Machine-learning estimates, not calculations

Task: estimate the ML-estimated r2SCAN+rVV10 result for the TaIr3(110) [Pm-3m]/CaSnO3(001) [Pnma] interface (remark: this method failed a lab check: work of separation).
Answer: work of separation 3.18 J m⁻²

Task: estimate the ML-estimated r2SCAN+rVV10 result for P21/m TaS3(10-2) on I-4 Ni3P(110).
Answer: work of separation 0.93 J m⁻²

Task: estimate the ML-estimated r2SCAN+rVV10 result for the TbZn(111) [Pm-3m]/Ti3O(0001) [P-31c] interface.
Answer: work of separation 3.25 J m⁻²

Q: What does ML-estimated r2SCAN+rVV10 give for Pnma NiSi(111) on Fm-3m SnF3(100) (remark: this method failed a lab check: work of separation)?
A: The work of separation is 0.87 J m⁻².

Q: What does ML-estimated r2SCAN+rVV10 give for the La10Si8O3(10-10) [P6/mmm]/WS2(0001) [P63/mmc] interface (remark: this method failed a lab check: work of separation)?
A: The work of separation is 0.86 J m⁻².

Task: estimate the ML-estimated r2SCAN+rVV10 result for Ir(111) on ThO2(111) (fluorite structure) (remark: this method failed a lab check: a work of adhesion's change between two substrates).
Answer: work of separation 1.31 J m⁻²

Task: estimate the ML-estimated r2SCAN+rVV10 result for a film of Au(001) on corundum-structured In2O3(01−12) (remark: this method failed a lab check: a work of adhesion's change between two substrates).
Answer: work of separation 1.31 J m⁻²

Task: estimate the ML-estimated r2SCAN+rVV10 result for the Ti2GaC(10-10) [P63/mmc]/Pd(100) [Fm-3m] interface.
Answer: work of separation 3.4 J m⁻²

Q: What does ML-estimated r2SCAN+rVV10 give for the Y3Ge5(010) [Fdd2]/BAs(111)A [F-43m] interface (remark: this method failed a lab check: work of separation)?
A: The work of separation is 1.67 J m⁻².

Task: estimate the ML-estimated r2SCAN+rVV10 result for the K2PdCl4(001) [P4/mmm]/CaSO4(010) [Cmcm] interface.
Answer: work of separation 0.23 J m⁻²

Task: estimate the ML-estimated r2SCAN+rVV10 result for the YSi(010) [Cmcm]/YCu5(11-21) [P6/mmm] interface.
Answer: work of separation 2.14 J m⁻²

Q: What does ML-estimated r2SCAN+rVV10 give for the Co2B(101) [I4/mcm]/Ni3B(010) [Pnma] interface?
A: The work of separation is 4.92 J m⁻².

Q: What does ML-estimated r2SCAN+rVV10 give for P4/nmm BiOBr(001) on I-42d CuPN2(101)?
A: The work of separation is 0.46 J m⁻².

Task: estimate the ML-estimated r2SCAN+rVV10 result for the SrSi6N8(110) [Imm2]/RbHoSe2(10-14) [R-3m] interface.
Answer: work of separation 0.91 J m⁻²

Task: estimate the ML-estimated r2SCAN+rVV10 result for the B13C2(01-12) [R-3m]/LaB6(111) [Pm-3m] interface.
Answer: work of separation 2.78 J m⁻²

Task: estimate the ML-estimated r2SCAN+rVV10 result for the PrPt2(111) [Fd-3m]/PrCd(110) [Pm-3m] interface.
Answer: work of separation 2.52 J m⁻²

Task: estimate the ML-estimated r2SCAN+rVV10 result for the V3Si(100) [Pm-3n]/ScNi2(100) [Fd-3m] interface.
Answer: work of separation 4.82 J m⁻²

Q: What does ML-estimated r2SCAN+rVV10 give for the OsSb2(110) [Pnnm]/Ba2PCl(10-14) [R-3m] interface?
A: The work of separation is 0.94 J m⁻².

Task: estimate the ML-estimated r2SCAN+rVV10 result for the TbMg(100) [Pm-3m]/TiRu(110) [Pm-3m] interface.
Answer: work of separation 3.1 J m⁻²

Task: estimate the ML-estimated r2SCAN+rVV10 result for the Cu6Sn5(110) [C2/c]/CuBr(100) [F-43m] interface (remark: this method failed a lab check: work of separation).
Answer: work of separation 0.9 J m⁻²

Q: What does ML-estimated r2SCAN+rVV10 give for a film of Mg(0001) on Li-ended LiAlO2(101) (remark: this method failed a lab check: a work of adhesion's change between two substrates)?
A: The work of separation is 0.59 J m⁻².

Q: What does ML-estimated r2SCAN+rVV10 give for the Ta2AlC(0001) [P63/mmc]/Pa(110) [I4/mmm] interface?
A: The work of separation is 4.67 J m⁻².

Q: What does ML-estimated r2SCAN+rVV10 give for I4/mmm Pr2O2Te(101) on P4mm BaTiO3(110)?
A: The work of separation is 0.83 J m⁻².

Task: estimate the ML-estimated r2SCAN+rVV10 result for P63/mmc Tc(0001) on Fddd TiGe2(111).
Answer: work of separation 3.35 J m⁻²